Neural-network predictions for materials that may not exist (not simulated directly).

Calculations on HfO2(100) (Pca2_1) with a SrSiO3(10-1) (C2/c) overlayer with ML-r²SCAN+rVV10 with HSE06 band edges yield a valence-band edge of the film above that of the substrate of -0.31 eV.